Output of a DFT surrogate

ML-DD-RSH-CAM with spin-orbit coupling run on Hf2(SnN2)N2 in P-3m1 finished: estimated band gap = 2.26 eV
ML-G0W0 with spin-orbit coupling run on silicon monochloride in Pbcm, No. 57 finished: estimated band gap = 2.69 eV
ML-HSE06 hybrid DFT run on LiAuZn2Te4 in I-42m, No. 121 finished: estimated band gap = 0.00 eV
ML-HSE06 hybrid DFT run on Ag2CdSnSeS3 in Cm, No. 8 finished: estimated band gap = 1.12 eV
ML-HSE06 hybrid DFT run on BaTeF6 in Pmmm finished: estimated band gap = 6.02 eV
ML-HSE06 hybrid DFT run on cerium monocarbide in Fm-3m, No. 225 finished: estimated band gap = 0.21 eV
ML-HSE06 hybrid DFT run on LaScGe2O7 in C2, No. 5 finished: estimated band gap = 5.82 eV
ML-HSE06 hybrid DFT run on Li6Sr(SO4)4·2H2O in P-1, No. 2 finished: estimated band gap = 7.84 eV
ML-HSE06 hybrid DFT run on AlSiSe in R-3m, No. 166 finished: estimated band gap = 1.72 eV
ML-HSE06 hybrid DFT run on Ru3CrO6 in R-3, No. 148 finished: estimated band gap = 1.01 eV
ML-HSE06 hybrid DFT run on Sc6ON2 in P-3m1 finished: estimated band gap = 0.00 eV
ML-HSE06 hybrid DFT run on Sc4Ga2HgS2O15 in P21/c, No. 14 finished: estimated band gap = 4.13 eV
ML-HSE06 hybrid DFT run on BaLaNiO4 in P-3m1, No. 164 finished: estimated band gap = 0.00 eV
ML-DD-r2SCANH run on MgAl2SiAs4 in Pmn21, No. 31 finished: estimated band gap = 2.38 eV
ML-HSE06 hybrid DFT run on Li2Cu2InS4 in C2/m, No. 12 finished: estimated band gap = 0.00 eV
ML-HSE06 hybrid DFT run on Y3Zn3Ge2Pt in P-62m, No. 189 finished: estimated band gap = 0.00 eV